# Properties predicted by machine learning for materials that may not exist

a-Al$_{21.9}$Si$_{12.3}$Mg$_{4.2}$O$_{61.6}$
functional: ML-HSE06
remark: a learned potential made the glass
predicted Eg (with band tails): 5.40 eV

La2GaCoSb4 [Amm2]
functional: ML-HSE06
predicted Eg: 0.00 eV

solid solution of tantalum in aluminum at a temperature of 750 K
functional: ML-r2SCAN
GB segregation free energy: -0.31 eV

SnMo2O8 [#2]
functional: ML-r2SCAN
isotopically pure average lattice thermal conductivity at room temperature (r2SCAN, BTE): 6.1 W/m·K

Sr3Ge2As4 [#15]
functional: ML-r2SCAN+rVV10
effective mass of holes: 0.73 m_0

Pb(111) on MoB(112) (α-MoB structure)
functional: ML-r2SCAN+rVV10
remark: this method failed a lab check
work of separation (WoS): 1.68 J/m^2

GaAs0.875Sb0.125/AlAs on InP(001)
functional: ML-HSE06 + SOC
remark: this method failed a lab check
barrier height for holes going from GaAs0.875Sb0.125 to AlAs: 0.67 eV

a-P-As-Se-Si (22 at.% As, 21 at.% Se and 10 at.% Si, balance P)
functional: ML-r2SCAN+rVV10
remark: a learned potential made the glass
formation energy per atom: -0.02 eV per atom

Ti2GaAu4In [R-3m]
functional: ML-r2SCAN
shear modulus of elasticity: 20.2 GPa

LaIrSb(101) [#109]
functional: ML-r2SCAN+rVV10
work function φ: 3.07 eV

V3O2F6 [#2]
functional: ML-r2SCAN+U
compression modulus: 77 GPa

R-3m LaCuO2(01-12) covered by Fm-3m Ni(111)
functional: ML-r2SCAN+rVV10
remark: this method failed a lab check
work of interfacial separation: 1.47 J/m^2

C [#194], dilute substitutional nitrogen atom
functional: ML-r2SCAN+rVV10
solution enthalpy referenced to the pure solute element: 1.02 eV

SrCa2Al4In2Bi6O21 [#155]
functional: ML-r2SCAN
static dielectric constant κ: 21.6

Na3Ag3P2 [#166]
functional: ML-r2SCAN
static dielectric constant κ: 17.7

In3Sn7Pd2O [#119]
functional: ML-r2SCAN
compression modulus: 63 GPa

WIr on AlGaN2(10-10)
functional: ML-r2SCAN
interface energy per unit area: 2.55 J/m^2

C4H12B10O4 [#2]
functional: ML-r2SCAN+rVV10
effective mass of electrons: 4.2 m_0

P63/mmc Zr(10-11) on P-1 Mg2V2O7(001)
functional: ML-r2SCAN+rVV10 with HSE06 band edges
remark: this method failed a lab check
n-type Schottky barrier height: 0.32 eV

Fd-3m Si(111)/Pm-3m RbCaF3(100)
functional: ML-r2SCAN+rVV10 with HSE06 band edges
barrier height for holes going from Si to RbCaF3: 5.37 eV

MgZnSi2Sb4 [P1]
functional: ML-r2SCAN
isotopically pure average lattice thermal conductivity at room temperature (r2SCAN, BTE): 11.5 W/m·K

C5H5AlBr3N(100) [#14]
functional: ML-r2SCAN
ionisation energy: 6.60 eV

solid solution of molybdenum in nickel at a temperature of 650 K
functional: ML-r2SCAN
GB segregation free energy: -0.28 eV

Ba(BrO3)2 [#43]
functional: ML-r2SCAN
predicted Eg: 5.10 eV

Ti(0001) coating on CaO(001)
functional: ML-r2SCAN+rVV10
remark: this method failed a lab check
work of separation (WoS): 1.36 J/m^2

Nb2Ca [#23]
functional: ML-r2SCAN
predicted Eg: 0.00 eV

C7H5CsOS [#15]
functional: ML-HSE06
predicted Eg: 3.63 eV

largely disordered Ba3Al gate electrode on amorphous HfSiO4, with 2 interfacial O atoms per nm²
functional: ML-r2SCAN
remark: a learned potential made the glass
rigid work of separation: 2.61 J/m^2

Ba2Pt3O8 [#12]
functional: ML-r2SCAN
compression modulus: 113 GPa

Ba2CeAg2S5 [#12], neutral sulfur-site vacancy, S-rich
functional: ML-r2SCAN+rVV10
formation enthalpy: 1.90 eV

BeTiO3 [#148]
functional: ML-r2SCAN
average linear thermal expansivity at room temperature: 6.9 ppm/°C

ordered Cd0.25Zn0.75S [#215]
functional: ML-r2SCAN+rVV10
shear modulus of elasticity: 28.4 GPa